Machine-learning estimates, not calculations

Crystal & Theory & Remark & Work of separation [J/m²] \\
\hline
hexagonal Al₅C₃N(0001)/hexagonal ZnO(112̄0) & ML-estimated r²SCAN+rVV10 & - & 1.56 \\
cubic LaSn₃(100)/tetragonal Ba₂SnO₄(001) & ML-estimated r²SCAN+rVV10 & this method failed a lab check: work of separation & 0.72 \\
L21 Co₂FeAl(100)/monoclinic Ni₃Sn₄(100) & ML-estimated r²SCAN+rVV10 & - & 3.59 \\
Fm-3m AgBr(100) on P42/mnm NiF2(110) & ML-estimated r²SCAN+rVV10 & - & 0.48 \\
Pm-3m TbMg(110) on I4/mcm W2B(001) & ML-estimated r²SCAN+rVV10 & - & 3.49 \\
hexagonal Ru₂B₃(101̄0)/fluorite-type PtIn₂(110) & ML-estimated r²SCAN+rVV10 & - & 2.64 \\
oP₁₀-CrB₄(101)/cubic TiRu(100) & ML-estimated r²SCAN+rVV10 & - & 4.15 \\
tetragonal NbP(001)/tetragonal Ba₄As₂O(001) & ML-estimated r²SCAN+rVV10 & this method failed a lab check: work of separation & 1.7 \\
fcc Cu(110)/cubic MnS(100) & ML-estimated r²SCAN+rVV10 & this method failed a lab check: work of separation & 1.55 \\
Pm-3m TiIr3(111) on Fd-3m SrPd2(111) & ML-estimated r²SCAN+rVV10 & - & 3 \\
rhombohedral AgInO₂(011̄2)/rhombohedral KPrTe₂(101̄4) & ML-estimated r²SCAN+rVV10 & - & 0.83 \\
P4/nmm LaOF(100) on F-43m BeSe(110) & ML-estimated r²SCAN+rVV10 & - & 0.42 \\
Pt(001)/SrF₂(110) & ML-estimated r²SCAN+rVV10 & this method failed a lab check: a work of adhesion's change between two substrates & 0.61 \\
L10 NbIr(101)/cubic BaMoO₃(100) & ML-estimated r²SCAN+rVV10 & - & 3.22 \\
Pm-3m HoHg(111) on Fm-3m ZrO2(110) & ML-estimated r²SCAN+rVV10 & this method failed a lab check: work of separation & 1.96 \\
monoclinic TaTe₂(201̄)/rhombohedral GeSb₂Te₄(0001) & ML-estimated r²SCAN+rVV10 & this method failed a lab check: work of separation & 0.29 \\